Estimated by a model fitted to DFT

Formula	Functional	Remark	Result
C2/m MgV₂O₆(001) grown on Cmcm Al₂TiO₅(010)	estimated r2SCAN+rVV10	-	separation work 1.19 J m⁻²
I4/mmm TaNi2(110) on P-6m2 ZrTe(11-20)	estimated r2SCAN+rVV10	-	separation work 2.47 J m⁻²
P4/mbm Ta₃B₂(111) grown on P-3m1 CaMg₂N₂(10-11)	estimated r2SCAN+rVV10	this method failed a lab check: work of separation	separation work 2.22 J m⁻²
Fm-3m Co(111) grown on Fm-3m Au(110)	estimated r2SCAN+rVV10	-	separation work 2.87 J m⁻²
Im-3m Cs(100) on Im-3m Nb(100)	estimated r2SCAN+rVV10	-	separation work 0.7 J m⁻²
P4/mmm FeNi(101) on I4/mmm TaNi2(001)	estimated r2SCAN+rVV10	-	separation work 4.34 J m⁻²
Fd-3m SrPd2(110) on F-43m BeTe(100)	estimated r2SCAN+rVV10	this method failed a lab check: work of separation	separation work 1.73 J m⁻²
I4/m Ba₂CaWO₆(110) grown on I-4 ZnIn₂Te₄(001)	estimated r2SCAN+rVV10	-	separation work 0.85 J m⁻²
RuAl(110) bonded to Mo₂B(101)	estimated r2SCAN+rVV10	this method has passed no lab check, and failed one on pairs that react	ideal work of separation (W_sep) 4.62 J m⁻²
P63/mmc PdTe(0001) on Pm-3m LaPb3(111)	estimated r2SCAN+rVV10	-	separation work 1.91 J m⁻²
Fm-3m Rh(110) grown on Fm-3m LaTe(100)	estimated r2SCAN+rVV10	-	separation work 2.9 J m⁻²
Fm-3m InTe(111) grown on Pna2₁ CdP₂(100)	estimated r2SCAN+rVV10	this method failed a lab check: work of separation	separation work 0.67 J m⁻²